Provenance: each value below was estimated by a machine-learned model emulating the named method, and none was calculated or measured. Some random noise has been added.

Method: ML-predicted HSE06; property: binding energy (positive if they attract) (between neutral defects); structure: the Ba-Na pair (Ba(Al)–Na(Al)) in rhombohedral perovskite lanthanum aluminate; value: -0.4 eV.
The ML-predicted r2SCAN result for the segregation energy (negative when the best interface site is more stable than a site inside the semiconductor) of a substitutional Zn atom at the junction of a-Sc₀.₆La₀.₄O₁.₅ and Si (100) (remark: an idealized interface; a learned potential made the glass) is about -0.1 eV.
ML-predicted HSE06 predicts the binding energy (positive = bound) for neutral pair from neutral constituents for a Re–Mn defect pair (Re_Si–Mn_i) in zinc blende SiGe (atomically ordered alloy) to be 2.56 eV.
When one Nb atom in an interstitial position at the interface that Ge (110) forms with Ti₅Si₃ (remark: an idealized interface) is treated with ML-predicted r2SCAN, the energy of segregation (dopant at the optimal interface site minus dopant in the semiconductor) is -4.43 eV.
The predicted interface segregation energy (referenced to the dopant inside the semiconductor, negative if the best interface site attracts it) for a substitutional Te atom where a-Zr₀.₇La₀.₃O₁.₈₅ meets Si (100) (remark: an idealized interface; a learned potential made the glass), using ML-predicted r2SCAN, is -0.4 eV.
[ML-predicted r2SCAN] The segregation energy per atom (most stable interface position minus a position inside the semiconductor) for the Ta interstitial at the buried interface of a-Ti₀.₆Zn₀.₄O₁.₆-covered SiGe (100) (remark: an idealized interface; a learned potential made the glass) is about -2.3 eV.
Property: dopant segregation energy (best interface site relative to the semiconductor interior, negative if the interface is preferred); system: Mo at an interstitial site at the plane of contact between Sn and Ge (111) (remark: an idealized interface); ML-predicted r2SCAN value: about -1.56 eV.
In this work, the segregation energy (energy change on moving the dopant from inside the semiconductor to its most stable interface site) for interstitial Al at the Si (110) face beneath a layer of TaB₂ (remark: an idealized interface) at the ML-predicted r2SCAN level is -1.8 eV.
